Machine-learning estimates for known or invented materials (not first-principles results).

When crystalline VWC$_2$ deposited on zirconia is calculated with ML-DFT (r2SCAN) (remark: a learned potential made the glass; this method failed a lab check), the gate electrode EWF is 4.26 eV. We ran ML-DFT (r2SCAN) on PbBe deposited on zirconia (remark: a learned potential made the glass; this method failed a lab check) and found that its gate electrode EWF is 3.76 eV.